# ML estimates for possibly hypothetical materials (not first-principles results)

single-layer BiOCl/W (110) | ML-r²SCAN+rVV10 | ideal work of separation (unrelaxed) 0.63 J/m²
single-layer arsenene/Pt (110) | ML-r²SCAN+rVV10 | ideal work of separation (unrelaxed) 2.74 J/m²
single-layer HfS$_{2}$/ZrTe$_{2}$ | ML-r²SCAN+rVV10 | ideal work of separation (unrelaxed) 0.23 J/m²
single-layer MoSSe (Se side down)/Mo (110) | ML-r²SCAN+rVV10 | ideal work of separation (unrelaxed) 1.60 J/m²
monolayer PtTe2 on NbS2 | ML-r²SCAN+rVV10 | ideal work of separation (unrelaxed) 0.40 J/m²
single-layer Bi$_{2}$Te$_{3}$/Ag (100) | ML-r²SCAN+rVV10 | ideal work of separation (unrelaxed) 0.82 J/m²
single-layer α-In$_{2}$Se$_{3}$ (tetrahedral In down)/CoSi$_{2}$ (111) | ML-r²SCAN+rVV10 | ideal work of separation (unrelaxed) 0.31 J/m²
single-layer WSSe (S side down)/NiSi$_{2}$ (111) | ML-r²SCAN+rVV10 | ideal work of separation (unrelaxed) 0.35 J/m²
monolayer phosphorene on PdTe2 | ML-r²SCAN+rVV10 | ideal work of separation (unrelaxed) 0.33 J/m²
single-layer Bi$_{2}$Te$_{3}$/Sn (100) | ML-r²SCAN+rVV10 | ideal work of separation (unrelaxed) 0.40 J/m²
single-layer SnS$_{2}$/Pt (111) | ML-r²SCAN+rVV10 | ideal work of separation (unrelaxed) 1.68 J/m²
single-layer WS$_{2}$/Os (10-10) | ML-r²SCAN+rVV10 | ideal work of separation (unrelaxed) 1.58 J/m²
single-layer WSe$_{2}$/Y (0001) | ML-r²SCAN+rVV10 | ideal work of separation (unrelaxed) 1.82 J/m²
single-layer MoSSe (S side down)/Mg (10-10) | ML-r²SCAN+rVV10 | ideal work of separation (unrelaxed) 0.71 J/m²
monolayer WSSe (S side down) on Rh(111) | ML-r²SCAN+rVV10 | ideal work of separation (unrelaxed) 1.43 J/m²
monolayer SnSe on Sn(100) | ML-r²SCAN+rVV10 | ideal work of separation (unrelaxed) 0.55 J/m²
single-layer SnSe$_{2}$/W (100) | ML-r²SCAN+rVV10 | ideal work of separation (unrelaxed) 6.56 J/m²
monolayer α-In2Se3 (octahedral In down) on Mg(0001) | ML-r²SCAN+rVV10 | ideal work of separation (unrelaxed) 3.43 J/m²
single-layer antimonene/Pd (111) | ML-r²SCAN+rVV10 | ideal work of separation (unrelaxed) 2.09 J/m²
single-layer SnSe$_{2}$/Ir (100) | ML-r²SCAN+rVV10 | ideal work of separation (unrelaxed) 4.84 J/m²
single-layer phosphorene/TiN (100) | ML-r²SCAN+rVV10 | ideal work of separation (unrelaxed) 0.93 J/m²
monolayer α-In2Se3 (tetrahedral In down) on VTe2 | ML-r²SCAN+rVV10 | ideal work of separation (unrelaxed) 0.24 J/m²
single-layer GeS/PtTe | ML-r²SCAN+rVV10 | ideal work of separation (unrelaxed) 0.35 J/m²
monolayer ZrS2 on Cr(110) | ML-r²SCAN+rVV10 | ideal work of separation (unrelaxed) 2.90 J/m²